| crystal | space group | case | method | surface energy per unit area [J/m2] |
|---|---|---|---|---|
| C₈H₂₀N₁₀Ni | P2₁/c | (102) face | ML-DFT-r2SCAN | 0.1 |
| Sn3P7Se3 | P21 | (001) surface | ML-r2SCAN+rVV10 | 0.2 |
| intermetallic Ba₈Pd₂Pt | C2/m | (010) face | ML-DFT-r2SCAN | 0.3 |
| MoIrIn7 | Fmm2 | (001) surface | ML-DFT-r2SCAN | 0.9 |